At the ML-r2SCAN + SOC level, monoclinic LiSbO2 (space group P21/c) shows a k-linear spin-splitting coefficient of the valence band of 0.0000 eV Å. At the ML-r2SCAN + SOC level, triclinic FrTl(SeO4)2 (space group P-1) shows a k-linear spin-splitting coefficient of the valence band of 0.0000 eV Å. At the ML-r2SCAN+U level, rhombohedral KFe(SeO3)2 (space group R-3) shows a separation of the two highest valence bands in the VBM spin channel of 0.020 eV. At the ML-r2SCAN meta-GGA level, monoclinic Rb2NiSnTe2Pd8 (space group C2/m) shows an average interband ε₂ between 800 and 2500 nm of 27.4. At the ML-r2SCAN+U level, trigonal Sr3NiRe2O9 (space group P-3m1) shows an electron effective mass in the ab plane of 2.06 m_0. According to ML-r2SCAN meta-GGA, InIrO3 (space group P-1) has a predicted derivative of the smallest direct gap with respect to ln V of -4.59 eV. According to ML-r2SCAN meta-GGA, monoclinic Sc16Sb3As3P6Se2 (space group Cm) has a tensile modulus of 138 GPa. At the ML-PBEsol+U level, SrCu3O4 (space group Cmmm) shows an intensity of the strongest infrared line of 1522 km/mol. According to ML-r2SCAN meta-GGA, hexagonal MoS3 (space group P63/mcm) has an electron effective mass in the ab plane of 0.80 m_0. According to ML-r2SCAN meta-GGA, orthorhombic Mn2CuF6 (space group Cmce) has a predicted change in band gap per unit volumetric strain of 3.23 eV. At the ML-r2SCAN meta-GGA level, Ca2NiAg3V4 (space group P-4m2) shows a cohesive energy Ec including the spin-orbit interaction of 3.57 eV per atom. At the ML-r2SCAN meta-GGA level, triclinic SrLa2Be4Al4ZnSn (space group P1) shows a R at λ = 650 nm of 56.3 %.